Machine-learning estimates, not calculations

Task: estimate the surrogate r²SCAN+rVV10 result for the zirconium nitride (100) (Fm-3m)/cesium azide (100) (I4/mcm) interface (remark: this method failed a lab check: work of separation).
Answer: interfacial work of separation 1.1 J m⁻²

Q: What does surrogate r²SCAN+rVV10 give for the strontium carbonate (101) (Pnma)/CsHgF3 (100) (Pm-3m) interface?
A: The interfacial work of separation is 0.72 J m⁻².

Q: What does surrogate r²SCAN+rVV10 give for the Cu2SiS3 (010) (Cc)/krypton difluoride (112) (I4/mmm) interface?
A: The interfacial work of separation is 2.2 J m⁻².

Task: estimate the surrogate r²SCAN+rVV10 result for the Nb2AlC (0001) (P6_3/mmc)/Nb5B6 (010) (Cmmm) interface.
Answer: interfacial work of separation 4.62 J m⁻²

Q: What does surrogate r²SCAN+rVV10 give for the titanium nitride (100) (Fm-3m)/magnesium indium sulfide (100) (Fd-3m) interface (remark: this method failed a lab check: work of separation)?
A: The interfacial work of separation is 0.84 J m⁻².

Q: What does surrogate r²SCAN+rVV10 give for Cmcm TiSi2(010) on P213 PdGa(110)?
A: The interfacial work of separation is 2.94 J m⁻².

Q: What does surrogate r²SCAN+rVV10 give for Os(0001) on Al2O3(01−12) (corundum structure) (remark: this method failed a lab check: a work of adhesion's change between two substrates)?
A: The interfacial work of separation is 1.5 J m⁻².

Q: What does surrogate r²SCAN+rVV10 give for the chrome carbide (001) (Pnma)/discandium carbide (01-11) (P-3m1) interface?
A: The interfacial work of separation is 3.44 J m⁻².

Task: estimate the surrogate r²SCAN+rVV10 result for the Ir4Si5 (001) (P2_1/m)/barium titanate (100) (P4mm) interface (remark: this method failed a lab check: work of separation).
Answer: interfacial work of separation 2.09 J m⁻²

Q: What does surrogate r²SCAN+rVV10 give for the lithium (110) (Im-3m)/BaAg5 (10-10) (P6/mmm) interface?
A: The interfacial work of separation is 1.58 J m⁻².

Task: estimate the surrogate r²SCAN+rVV10 result for the ScPt3 (111) (Pm-3m)/tantalum ditelluride (20-1) (C2/m) interface.
Answer: interfacial work of separation 1.47 J m⁻²

Task: estimate the surrogate r²SCAN+rVV10 result for the zinc (0001)/lithium metasilicate (100) (lithium metasilicate type) interface (remark: this method failed a lab check: a work of adhesion's change between two substrates).
Answer: interfacial work of separation 0.48 J m⁻²